Neural-network predictions

- Ba3Sr6Ca (space group P21/m): ML-DFT (r2SCAN) intrinsic resistivity at 300 K 75 uOhm cm
- Bi3(SO6)(BO3) (space group P63): ML-DFT (r2SCAN) high-frequency dielectric constant ε∞ 4.50
- Rb3Br2Cl (space group P-3m1), Rb migration by the vacancy mechanism, charge: 1, path: the easiest: ML-r2SCAN+rVV10 on a learned potential's paths diffusion barrier 0.47 eV
- Ir(111) on ZnTiO3(10−14) (ilmenite structure): ML-r2SCAN+rVV10 (remark: this method failed a lab check) work of separation 1.44 J m-2